Machine-learning estimates, not calculations

1. Fm-3m ErAs(100) on P42/mnm IrO2(100): surrogate r2SCAN+rVV10 work of separation 2.52 J/m²